Surrogate-model predictions

{"compound": "ScPt(110)/MgB2(10-11) interface", "method": "ML-r2SCAN+rVV10", "work of separation [J/m²]": 2.45}
{"compound": "Ag3Sn(021)/Ti3Al(10-10) interface", "method": "ML-r2SCAN+rVV10", "work of separation [J/m²]": 3.14}
{"compound": "Mo3Si(100)/Cs2O(0001) interface", "method": "ML-r2SCAN+rVV10", "remark": "this method failed a lab check: work of separation", "work of separation [J/m²]": 0.71}
{"compound": "Pnma Co2Si(100) on I-42d CuGaS2(103)", "method": "ML-r2SCAN+rVV10", "remark": "this method failed a lab check: work of separation", "work of separation [J/m²]": 2.34}